Compound & Space group & Method & Free-carrier plasma frequency [eV] \\
\hline
trigonal PtFe$_5$ & P$\bar{3}$m1, no. 164 & ML-r²SCAN & 5.8 \\
tetragonal Ga$_2$WNb$_2$ & P4/mbm, no. 127 & ML-r²SCAN & 2.7 \\